Rough figures, taken from calculations and perturbed at random.

For MoNi4 on InAs(110) (remark: this method failed its lab check), the approximate r2SCAN with HSE06 band edges n-type Schottky barrier height is about -0.94 eV.
Result for PtZn on β-Ga2O3(-201) (remark: this method failed its lab check), approximate r2SCAN with HSE06 band edges level, n-type Schottky barrier height: 0.7 eV.
When the hexagonal Zn(10-10)/rhombohedral ZnPdF6(01-12) interface (remark: this method failed a lab check: a barrier's change between two metals on one substrate) is treated with approximate r2SCAN+rVV10 with HSE06 band edges, the n-type Schottky barrier height is about 0.62 eV.
For the n-type Schottky barrier height of Rh(111)/KCl(110), approximate r2SCAN+rVV10 with HSE06 band edges yields about 2.73 eV.
The approximate r2SCAN+rVV10 with HSE06 band edges n-type Schottky barrier height for Ir(111)/Ta2O5(100) is about 0.93 eV.
For Fm-3m HoTe(100) on Pmc21 ScAlN2(010) [wurtzite (10-10)] (remark: this method failed a lab check: a barrier's change between two metals on one substrate; 4f levels left out), the approximate r2SCAN+rVV10 with HSE06 band edges n-type Schottky barrier height is 1.05 eV.
With approximate r2SCAN+rVV10 with HSE06 band edges, the n-type Schottky barrier height for the 1L-GeSe/Ir(111) interface (remark: this method failed a lab check: a barrier's change between two contacts, against spectra) is about 0.9 eV.
Modelling Pmmn Cu3Sn(100) on P41212 SiO2(101) (remark: this method failed a lab check: a barrier's change between two metals on one substrate) with approximate r2SCAN+rVV10 with HSE06 band edges, one finds that the n-type Schottky barrier height is 2.91 eV.
Within the approximate r2SCAN with HSE06 band edges approximation, the n-type Schottky barrier height for Hf on CdTe(001) (remark: this method failed a lab check: a barrier's change between two contacts on one III–V crystal; this method failed a lab check: a barrier's change between two nitrides or other such compounds on Si or Ge) takes the value 0.54 eV.
With approximate r2SCAN with HSE06 band edges, the n-type Schottky barrier height for LaPd3 on AlP(110) (remark: this method failed its lab check) is about 0.9 eV.
With the approximate r2SCAN with HSE06 band edges functional, the n-type Schottky barrier height for C49-TiSi2 on Si(110), with Cl segregation (remark: this method failed its lab check) works out to about 0.11 eV.
For amorphous Si0.9Zn0.1O1.9 on 4H-SiC (remark: a learned potential made the glass; this method failed a lab check: barrier for electrons), the approximate r2SCAN with hybrid band edges electron injection barrier is about 2.18 eV.
Approximate r2SCAN+rVV10 with HSE06 band edges n-type Schottky barrier height for the hexagonal Lu(10-10)/monoclinic SrGa4O7(110) interface (remark: this method failed a lab check: a barrier's change between two metals on one substrate): 0.37 eV.
Note on Fm-3m Co2MnGe(110) on Ibam SiSe2(010) (remark: this method failed a lab check: a barrier's change between two metals on one substrate): n-type Schottky barrier height with approximate r2SCAN+rVV10 with HSE06 band edges is 0.9 eV.
The approximate r2SCAN+rVV10 with HSE06 band edges result for the n-type Schottky barrier height of Rh(111)/Li3PO4(010) is about 4.19 eV.
We consider Sc5Si3 on N-terminated diamond(111) (remark: this method failed its lab check), for which the approximate r2SCAN with HSE06 band edges n-type Schottky barrier height is 1.1 eV.
The approximate r2SCAN+rVV10 with HSE06 band edges data give the n-type Schottky barrier height for the hexagonal Mn5Ge3(0001)/tetragonal ZrO2(101) interface (remark: this method failed a lab check: a barrier's change between two metals on one substrate) as about 0.59 eV.
